Estimates for ideal, clean interfaces

Within surrogate r2SCAN+rVV10, P4/mmm TaRu(110) on R-3m Ti5Al2C3(0001) is found to have a work of separation of 5 J/m².

TiO2(100) [P42/mnm] with a rhombohedral InSe(0001) overlayer was studied in surrogate r2SCAN+rVV10, where its work of separation equals 0.2 J/m².

rhombohedral BiFeO3(11-20) with a hexagonal NbN(10-11) overlayer was studied in surrogate r2SCAN+rVV10 (remark: this method failed a lab check: work of separation), where its work of separation equals 3.15 J/m².

Within surrogate r2SCAN+rVV10, P42/mnm RuO2(101) on Pnma PdGe(101) is found to have a work of separation of 1.78 J/m².